Estimated by a model fitted to DFT

[ML-predicted r2SCAN+rVV10] Im-3m Cr(110) on Im-3m W(100): ideal work of separation = 4.5 J/m²